{"formula": "Ni(111) on GaPO4(01−12) (berlinite structure)", "xc": "ML-r2SCAN+rVV10", "remark": "this method failed a lab check", "contact angle [degrees]": 124}
{"formula": "Ag(001) on a Pt₂Si(101) substrate", "xc": "ML-r2SCAN+rVV10", "remark": "this method failed a lab check", "contact angle [degrees]": 41}